{"formula": "MnCu₅Sb", "sg": "P4/mmm, tetragonal", "xc": "ML-DFT (r2SCAN)", "Drude plasma energy ħΩ_p [eV]": 5.0}
{"formula": "AlZn₃Cu₄Ru₄Rh₂", "sg": "P3̄, trigonal", "xc": "ML-DFT (r2SCAN)", "Drude plasma energy ħΩ_p [eV]": 3.8}
{"formula": "Y₅Mg₂Ru₃", "sg": "I2₁3, cubic", "xc": "ML-DFT (r2SCAN)", "Drude plasma energy ħΩ_p [eV]": 1.8}
{"formula": "Li5Ga4Bi20Pt6", "sg": "R-3m", "xc": "ML-DFT (r2SCAN)", "Drude plasma energy ħΩ_p [eV]": 2.7}
{"formula": "Ta₅RhN₄", "sg": "P6̄m2, hexagonal", "xc": "ML-r2SCAN, from the Fermi surface", "directionally averaged Drude plasma energy [eV]": 3.9}
{"formula": "Na₂Li₆MnP₆Rh", "sg": "P1̄, triclinic", "xc": "ML-DFT (r2SCAN)", "Drude plasma energy ħΩ_p [eV]": 1.9}
{"formula": "Si₃Ag₂Rh₄", "sg": "C2/m, monoclinic", "xc": "ML-DFT (r2SCAN)", "Drude plasma energy ħΩ_p [eV]": 4.1}
{"formula": "Y₂Ga₁₆Al", "sg": "R3m, rhombohedral", "xc": "ML-DFT (r2SCAN)", "Drude plasma energy ħΩ_p [eV]": 5.1}
{"formula": "Zr₂NiPt", "sg": "Amm2, orthorhombic", "xc": "ML-DFT (r2SCAN)", "Drude plasma energy ħΩ_p [eV]": 3.8}
{"formula": "Y4SnTe2S", "sg": "Imma", "xc": "ML-r2SCAN+rVV10", "Drude plasma energy ħΩ_p [eV]": 3.3}
{"formula": "La₂AgZnAs₂O₂", "sg": "P4̄m2, tetragonal", "xc": "ML-DFT (r2SCAN)", "Drude plasma energy ħΩ_p [eV]": 2.8}
{"formula": "ordered ZrAsSe₀.₅S₀.₅", "sg": "Imm2, orthorhombic", "xc": "ML-DFT (r2SCAN)", "Drude plasma energy ħΩ_p [eV]": 1.2}